Values estimated by a neural network:

We ran ML-r²SCAN+rVV10 on NaGaSe2 (space group C2/c) and found that its shear modulus of elasticity is 15.1 GPa. We ran ML-r²SCAN+U on M-fergusonite PrNbO4 and found that its shear modulus of elasticity is 52 GPa.